Surrogate-model predictions

ML-estimated HSE06 gives the F_O-C_i complex in polar orthorhombic HfO2 (remark: shallow levels aren't counted) a position of the -3/-5 level above the VBM of 5.9 eV.
ML-HSE06 predicts that the nearest-neighbour pair of B on the Al sublattice and Y at a site normally held by Al in alpha-Al2O3 (space group R-3c) (remark: shallow levels aren't counted) has a transition level for +1/0 relative to the VBM of 1.08 eV.
ML-HSE06 predicts that the first-neighbour pair formed by Nb occupying one Zr site and Sn occupying one Zr site in monoclinic ZrO2 (remark: shallow levels aren't counted) has a -2/-3 level, VBM-referenced of 4.79 eV.
ML-predicted HSE06 predicts that a F atom occupying an O site paired with Li on the Si site in α-quartz SiO2 (remark: shallow levels aren't counted) has a location of ε(-1/-2) above the valence band edge of 3.66 eV.